Estimates for ideal, clean interfaces

| crystal | functional | remark | work of separation per unit area [J/m2] |
|---|---|---|---|
| post-perovskite CaPtO3(010)/monoclinic PbTi3O7(001) | surrogate r2SCAN+rVV10 | - | 1.7 |
| cubic Ir(110)/hexagonal K3P(10-10) | surrogate r2SCAN+rVV10 | this method failed a lab check: work of separation | 1.8 |
| cubic RuAl(100)/B2 TbMg(100) | surrogate r2SCAN+rVV10 | - | 4.3 |
| trigonal Ho2O2Se(0001)/cubic BP(110) | surrogate r2SCAN+rVV10 | - | 0.9 |
| Immm Nb3B4(001) on R-3c Ga2O3(01-12) | surrogate r2SCAN+rVV10 | this method failed a lab check: work of separation | 2.8 |
| rutile IrO2(110)/C49 ZrSi2(001) | surrogate r2SCAN+rVV10 | - | 3.6 |
| hexagonal NbN(10-12)/TaN(11-20) [P-62m] | surrogate r2SCAN+rVV10 | - | 4 |
| NaCl-type ErAs(100)/trigonal Ag2F(01-11) | surrogate r2SCAN+rVV10 | - | 1.5 |